Compound & Symmetry & Method & Remark & Result \\
\hline
Cu₂InGaS₄ & I4̄ & ML-r²SCAN & - & high-frequency dielectric constant ε_∞ (r2SCAN) 7.9 \\
Na2FeCl4 & Pbam & ML-HSE & - & ε_inf 2.8 \\
Ti₂Ge & P6̄2m & ML-r²SCAN & - & resistivity ρ at 300 K 38 μΩ·cm \\
Ca2N & R-3m & ML-r²SCAN+rVV10 & without LO-TO splitting & maximum zone-center phonon frequency (no LO-TO splitting) 424 1/cm \\